Values estimated by a neural network for possibly hypothetical materials (not first-principles results).

| Compound | Theory | Interface energy [J/m²] |
|---|---|---|
| Zr2Cu/ZnTe(001) Schottky contact | ML-r2SCAN | -0.1 |
| TiGe2/CdZnTe2(001) Schottky contact | ML-r2SCAN | 0.9 |
| TiRu/4H-SiC(000-1) Schottky contact | ML-r2SCAN | 2.4 |
| PdTe/6H-SiC(0001) Schottky contact | ML-r2SCAN | 1.2 |
| WIr3/SiGe(100) Schottky contact | ML-r2SCAN | 0.5 |
| Mo3Si on 3C-SiC(110) | ML-r2SCAN | 2.7 |
| Ta5Si3/ZnSe(001) Schottky contact | ML-r2SCAN | 1.3 |
| NbB2 on β-Ga2O3(100) | ML-r2SCAN | 1.3 |
| MoIr on ZnO(0001) | ML-r2SCAN | 2.1 |
| GdSi on AlN(000-1) | ML-r2SCAN | 1.8 |
| NiBi2/c-BN(001) Schottky contact | ML-r2SCAN | 4.9 |
| Co/diamond(100) Schottky contact | ML-r2SCAN | 4.4 |
| Ni2Ga3 on Si(111) | ML-r2SCAN | 0.8 |
| Re3B/ZnSe(110) Schottky contact | ML-r2SCAN | 2.2 |
| Ti/SiGe(110) Schottky contact | ML-r2SCAN | -1.3 |
| ScCo on CdZnTe2(110) | ML-r2SCAN | 0.2 |